These calculated values have been blurred a little, so none is exact.

The short answer is that the approximate DFT (r2SCAN) E_seg (relative to bulk GaAs) for Be substituting for Al or Ga at the AlAs/GaAs(001) interface (impurity sheet density 0.78×10¹⁴ cm⁻²) is 0.09 eV.
Modelling Mg substituting for Ga or In at the In0.5Ga0.5P/GaAs(001) interface (impurity sheet density 1.56×10¹⁴ cm⁻²) with approximate hybrid DFT (HSE06), one finds that the E_seg (relative to bulk GaAs) is about -0.14 eV.
Turning to Si substituting for Al or Ga at the Al0.25Ga0.75N/GaN(0001) interface (impurity sheet density 2.85×10¹⁴ cm⁻²), the approximate hybrid DFT (HSE06) E_seg (relative to bulk GaN) amounts to about 0.07 eV.
Method: approximate DFT (r2SCAN); property: E_seg (relative to bulk Si0.5Ge0.5); structure: the chlorine interstitial defect at the interface formed by Si0.5Ge0.5 on the (001) face of silicon (impurity sheet density 1.69×10¹⁴ cm⁻²) (remark: the alloy is an ordered stand-in); value: 0.0 eV.
According to approximate hybrid DFT (HSE06), the E_seg (relative to bulk In0.5Ga0.5As) for Bi substituting for As or P at the In0.5Ga0.5As/InP(001) interface (impurity sheet density 1.43×10¹⁴ cm⁻²) equals 0.0 eV.
The approximate DFT (r2SCAN) number for the ΔE_seg (bulk Si → interface) of P substituting for Ge or Si at the Si0.5Ge0.5/Si(001) heterointerface (impurity sheet density 0.84×10¹⁴ cm⁻²) (remark: the alloy is an ordered stand-in) is about 0.0 eV.
